Learned estimates of DFT results for possibly hypothetical materials (not calculations)

According to ML-r2SCAN with HSE06's shift, glassy B2O3 (remark: a learned potential made the glass; this method failed a lab check) has an estimated E_Tauc of 8.06 eV.